Estimates, from a fitted model

For each compound: ML-estimated elastic constant C11 [GPa]; ML-estimated bulk modulus [GPa]
Al0.8Co5.056Ni1.264W0.88 = 310 210
MgAl3Cl11 = 26 13
Eu6O12Te = 230 150
O5Pb3Sn = 78 47
SeF6 = 9 6.9
Mg0.15Bi0.85 = 53 37
CaIHg2F3 = 63 36
AgSb2 = 100 60
Ti0.74V0.26 = 140 110
MgO9Pb3Ta2 = 170 110
Ce0.1Gd0.9Ag = 90 61
Ti(WO4)2 = 150 79
Ag3Cr2NaO8 (No. 164) = 80 54
Mn0.5Zn3.5 = 130 90
Ge2O7Sr3 = 130 90
Ba3MgNb2S0.03O8.97 = 250 140